Machine-learning estimates for real and hypothetical materials (not calculations):

According to ML-r2SCAN+U, CsFeO2 in #138 (at 300 K) has a k_L (no isotope scattering) of 2.45 W m-1 K-1. At the ML-DFT (r2SCAN) level, Ga5Pd13 in #12 shows an unscreened plasma frequency of 3.65 eV. According to ML-DFT (r2SCAN), Ta2Co/GaAs (001) has a specific interface energy γ_i of 0.86 J/m2. According to ML-r2SCAN+rVV10 with HSE06 band edges, P on Se's site in MgSe in R3m (remark: further charges may be stable) has a (0/-) level relative to the valence band maximum of 1.49 eV.